monoclinic Ba8Y4Ga4Se5S15 [P21, #4] by ML-DFT-r2SCAN => largest harvesting figure 0.30 GPa
monoclinic FeIn2(AsO4)3 [C2, #5] by ML-r2SCAN+U and HSE06 => largest harvesting figure 2.03 GPa
cubic ordered Mg0.75Hg0.25S [P-43m, #215] by ML-r2SCAN+rVV10 and r2SCAN => largest harvesting figure 1.91 GPa
hexagonal lanthanum sulfofluoride [P-6m2, #187] by ML-DFT-r2SCAN => largest harvesting figure 8.35 GPa
trigonal CaZnNiTi3O9 [P3, #143] by ML-r2SCAN+U and HSE06 => largest harvesting figure 0.34 GPa
monoclinic LiYV2O7 [P21, #4] by ML-DFT-r2SCAN => largest harvesting figure 1.12 GPa
triclinic K3Rb3BaCa7Te2As6 [P1, #1] by ML-r2SCAN+rVV10 and r2SCAN => largest harvesting figure 0.09 GPa
tetragonal Zn10GeTe11S [I-42m, #121] by ML-r2SCAN+rVV10 and r2SCAN => largest harvesting figure 0.00 GPa
orthorhombic LaYTl2Te2O4 [Cmc21, #36] by ML-DFT-r2SCAN => largest harvesting figure 2.32 GPa
Pa4Sb3PO20 [Pna21] by ML-DFT-r2SCAN => largest harvesting figure 0.89 GPa
orthorhombic NaSb [P212121, #19] by ML-DFT-r2SCAN => largest harvesting figure 0.28 GPa
trigonal SnB2O3F2 [P31m, #157] by ML-DFT-r2SCAN => largest harvesting figure 4.43 GPa
monoclinic Cd4MnSe5 [Cm, #8] by ML-r2SCAN and PBEsol+U => largest harvesting figure 0.71 GPa
monoclinic BaZn3GeN4 [Cm, #8] by ML-DFT-r2SCAN => largest harvesting figure 1.60 GPa
Ag3In2Si3P6 [I-43m] by ML-DFT-r2SCAN => largest harvesting figure 0.13 GPa
trigonal Ho6FeSi2S14 [P3, #143] by ML-r2SCAN and HSE06 => largest harvesting figure 15.58 GPa